Within ML-r²SCAN+rVV10 with HSE06 band edges, a TiB2 (10-12)/Mg3Sb2 (10-11) Schottky contact (remark: this method failed a lab check) is found to have a Schottky barrier height for electrons of -0.02 eV.

a SrAg5 (10-10)/BP (111)A Schottky contact, fit 3 was studied in ML-r²SCAN+rVV10 with HSE06 band edges (remark: this method failed a lab check), where its Schottky barrier height for electrons equals 1.15 eV.

a Ta2N (10-10)/In4Se3 (010) Schottky contact was studied in ML-r²SCAN+rVV10 with HSE06 band edges (remark: this method failed a lab check), where its Schottky barrier height for electrons equals 0.05 eV.

a HfRu (100)/Se (10-10) Schottky contact was studied in ML-r²SCAN+rVV10 with HSE06 band edges (remark: this method failed a lab check), where its Schottky barrier height for electrons equals 1.09 eV.